Learned estimates of DFT results (not first-principles results).

crystal, space group, theory, E_form [eV atom⁻¹]
monoclinic C₇H₅O₂I, #4, ML-r2SCAN+rVV10, -0.18
tetragonal ErRh₄Ru₄, #137, ML-DFT (r2SCAN), -0.17
trigonal Br₆LaMgRb, #163, ML-r2SCAN+rVV10, -2.01
Y6Zr9Ti10Fe15, Pmmm, ML-DFT (r2SCAN), -0.02